Estimates for ideal, clean interfaces

[estimated r²SCAN+rVV10] magnesium orthogermanate (111) on a BaCu2O2(100) substrate: work of separation (WoS) = 2 J/m^2
[estimated r²SCAN+rVV10] SRO(010) on a ruthenium(10-10) substrate: work of separation (WoS) = 3.6 J/m^2
[estimated r²SCAN+rVV10] titanium aluminum carbide 312 (0001) on a niobium disilicide (10-10) substrate: work of separation (WoS) = 4.2 J/m^2
[estimated r²SCAN+rVV10] PtCoO2(0001) on a calcium hexafluoroplatinate (01-12) substrate (remark: this method failed a lab check: work of separation): work of separation (WoS) = 1.8 J/m^2
[estimated r²SCAN+rVV10] LaCuO3(11-20) on a silver(110) substrate: work of separation (WoS) = 1.5 J/m^2
[estimated r²SCAN+rVV10] Pt3Ge(101) on a silicon(110) substrate (remark: this method failed a lab check: work of separation): work of separation (WoS) = 3.2 J/m^2
[estimated r²SCAN+rVV10] lanthanum fluorosulfide (001) on a titanium dioxide (100) [P42/mnm] substrate: work of separation (WoS) = 0.4 J/m^2
[estimated r²SCAN+rVV10] titanium disilicide (010) [Cmcm] on a gold(III) oxide (100) substrate (remark: this method failed a lab check: work of separation): work of separation (WoS) = 5.1 J/m^2
[estimated r²SCAN+rVV10] P-6m2 GaSe(0001) on Pn-3m Ag2O(110): work of separation (WoS) = 0.6 J/m^2
[estimated r²SCAN+rVV10] zinc(0001) on a Ti3B4(001) substrate: work of separation (WoS) = 2.9 J/m^2
[estimated r²SCAN+rVV10] titanium monosilicide (110) on a bismuth orthosilicate (110) substrate (remark: this method failed a lab check: work of separation): work of separation (WoS) = 1.7 J/m^2
[estimated r²SCAN+rVV10] gold(100) on a zirconium monosilicide (010) substrate: work of separation (WoS) = 2.9 J/m^2